Formula, Symmetry, Case, Theory, Remark, Result
"melt-quenched amorphous yttrium-tin-antimony-selenium (23 at.% Y, 16 at.% Sn, 18 at.% Sb and 43 at.% Se)", -, -, ML-r2SCAN+rVV10, a learned potential made the glass, formation energy -0.90 eV/atom
Zr4Hf4N5, No. 25, -, ML-DFT-r2SCAN, -, phonon-limited resistivity at 300 K 40.4 μΩ cm
melt-quenched amorphous Si27.3Al11.7O38.4N22.6, -, -, an ML model of a learned potential, -, density 2.71 g/cm³
Ge, Fm-3m, dilute Pd solute, ML-DFT-r2SCAN, -, heat of solution from its element -0.10 eV
Fm-3m CaS(100) on R-3 ZnPtF6(01-12), -, -, ML-r2SCAN+rVV10 with HSE06 band edges, -, valence offset (film less substrate) 3.12 eV
sulfur in nickel at 500 K, -, -, ML-DFT-r2SCAN, -, free energy of segregation to grain boundaries -1.26 eV
AlRhV8, No. 123, -, ML-DFT-r2SCAN, -, bulk modulus 181 GPa
amorphous SiO2–HfO2 dielectric stack incorporating a layer of Na–Ag–O with cation fractions of 75% Na and 25% Ag, -, -, ML-DFT-r2SCAN, a learned potential made the glass; this method failed a lab check; the HfO2 is largely crystalline, threshold shift -1.539 V